Machine-learning estimates, not calculations

| compound | symmetry | system | method | result |
|---|---|---|---|---|
| hafnium oxide HfO2 | Pca2_1 | complex of an interstitial F atom and Be incorporated on the Hf sublattice (F_i–Be_Hf) | ML-HSE06 | binding energy Eb for Fermi level at the host's own trapped hole's level (energy released on pairing) 0.86 eV |
| beta-Ga2O3 | - | complex of Na incorporated on the Ga sublattice and Li incorporated on the Ga sublattice (NaGa–LiGa) | estimated HSE06 | binding energy Eb for Li_Ga⁻² + Na_Ga⁻² ⇌ (Li_Ga–Na_Ga)⁻⁴ (energy released on pairing) -1.52 eV |